Machine-learning estimates, not calculations

When R-3m Sb(0001) on Im-3m V(100) is calculated with ML-r²SCAN+rVV10, the work of interfacial separation is 2.47 J/m^2.
When Nb5Si3(110) on ZrN(100) is calculated with ML-r²SCAN+rVV10, the work of interfacial separation is 2.5 J/m^2.
When Fm-3m RbCl(110) on Pm-3m UO3(110) is calculated with ML-r²SCAN+rVV10, the work of interfacial separation is 0.52 J/m^2.
When bcc W(110) on RbLuSe2(10-14) is calculated with ML-r²SCAN+rVV10 (remark: this method failed a lab check: work of separation), the work of interfacial separation is 1.07 J/m^2.
When ZrNi3(0001) on Li3Sb(111) is calculated with ML-r²SCAN+rVV10 (remark: this method failed a lab check: work of separation), the work of interfacial separation is 1.6 J/m^2.
When P-3m1 Co2AlSi2(0001) on Fd-3m LaMg2(111) is calculated with ML-r²SCAN+rVV10, the work of interfacial separation is 3.02 J/m^2.
When Fm-3m Au(100) on P63/mmc Re(10-10) is calculated with ML-r²SCAN+rVV10, the work of interfacial separation is 3.39 J/m^2.
We ran ML-r²SCAN+rVV10 on CuCl(110) on NaHF2(11-20) and found that its work of interfacial separation is 0.25 J/m^2.
We ran ML-r²SCAN+rVV10 on Pm-3m PrB6(111) on Pm-3m ZrIr3(111) and found that its work of interfacial separation is 4.44 J/m^2.
We ran ML-r²SCAN+rVV10 on IrO2(101) on MoSi2(001) and found that its work of interfacial separation is 3.65 J/m^2.
We ran ML-r²SCAN+rVV10 on Rb2PtC2(10-10) on Ba3GeO(010) and found that its work of interfacial separation is 0.56 J/m^2.
We ran ML-r²SCAN+rVV10 on KZnF3(110) on AlP(110) and found that its work of interfacial separation is 1.55 J/m^2.
When Pm-3m PrHg(110) on Fm-3m InTe(111) is calculated with ML-r²SCAN+rVV10, the work of interfacial separation is 1.56 J/m^2.
We ran ML-r²SCAN+rVV10 on Ir(111) deposited on ε-TaN-structured TaN(11−20) (remark: this method has passed no lab check, and failed one on pairs that react) and found that its work of separation (WoS) is 2.5 J/m^2.
When Pm-3n Nb3Te(110) on Cmcm CaTi2O4(001) is calculated with ML-r²SCAN+rVV10, the work of interfacial separation is 2.48 J/m^2.
We ran ML-r²SCAN+rVV10 on SrHg(110) on NaInSe2(10-14) (remark: this method failed a lab check: work of separation) and found that its work of interfacial separation is 1.03 J/m^2.
When LaRh2(100) on Ni3C(11-23) is calculated with ML-r²SCAN+rVV10, the work of interfacial separation is 3.42 J/m^2.
When Pnma CaTiO3(010) on I41/a SrWO4(001) is calculated with ML-r²SCAN+rVV10, the work of interfacial separation is 1.38 J/m^2.
We ran ML-r²SCAN+rVV10 on Fm-3m Li2O(111) on F-43m AlAs(110) and found that its work of interfacial separation is 0.31 J/m^2.
We ran ML-r²SCAN+rVV10 on Zr(0001) deposited on ZrN(001) (remark: this method has passed no lab check, and failed one on pairs that react) and found that its work of separation (WoS) is 2.98 J/m^2.
When TaMoN(001) on cubic CuI(100) is calculated with ML-r²SCAN+rVV10 (remark: this method failed a lab check: work of separation), the work of interfacial separation is 0.83 J/m^2.
When TiSi2(001) (Fddd) on ZrMo2(111) is calculated with ML-r²SCAN+rVV10, the work of interfacial separation is 4.67 J/m^2.
When ThNi2(0001) on VNi3(101) is calculated with ML-r²SCAN+rVV10, the work of interfacial separation is 5.34 J/m^2.
We ran ML-r²SCAN+rVV10 on Sr3SiO(100) on RuIn3(101) and found that its work of interfacial separation is 1.65 J/m^2.